Rough figures, taken from calculations and perturbed at random

Mg on Hf's site next to W on Hf's site in monoclinic HfO2 (P21/c) was studied in approximate HSE, where its binding energy of the complex (Mg<sub>Hf</sub><sup>2-</sup> + W<sub>Hf</sub><sup>+</sup> → (Mg<sub>Hf</sub>-W<sub>Hf</sub>)<sup>-</sup>, positive means attraction) equals 0.61 eV.
A C–Cl defect pair (C<sub>O</sub>–Cl<sub>O</sub>) in sapphire (Al<sub>2</sub>O<sub>3</sub>) was studied in approximate HSE (remark: C_O–Cl_O(-1) has rearranged away from the named sites), where its ε(0/−) − E<sub>v</sub> equals 4.24 eV.
Within approximate HSE, a P–Sn defect pair (P<sub>N</sub>–Sn<sub>Ga</sub>) in GaN is found to have a binding energy of the complex (neutral defects, positive means attraction) of -0.42 eV.
Within approximate HSE, substitutional Sc on the Si site complexed with substitutional vanadium on the Si site in 4H-SiC is found to have a binding energy of the complex (Sc<sub>Si</sub><sup>0</sup> + vanadium<sub>Si</sub><sup>+</sup> → (Sc<sub>Si</sub>-vanadium<sub>Si</sub>)<sup>+</sup>, positive means attraction) of 0.63 eV.
A Ge–vacancy defect pair (Ge<sub>Zr</sub>–V<sub>O</sub>) in monoclinic ZrO<sub>2</sub> (P2<sub>1</sub>/c, monoclinic) was studied in approximate HSE, where its ε(−/2−) − E<sub>v</sub> equals 4.13 eV.
A Sn–Li defect pair (Sn<sub>Si</sub>–Li<sub>i</sub>) in α-quartz SiO<sub>2</sub> was studied in approximate HSE, where its binding energy of the complex (Sn<sub>Si</sub><sup>-</sup> + Li<sub>i</sub><sup>+</sup> → (Sn<sub>Si</sub>-Li<sub>i</sub>)<sup>0</sup>, positive means attraction) equals 1.32 eV.